Estimates from a network trained on simulations (not first-principles results).

Task: estimate the ML-r2SCAN result for the Cl impurity in Ta at T = 750 K.
Answer: Gibbs energy of GB segregation -1.9 eV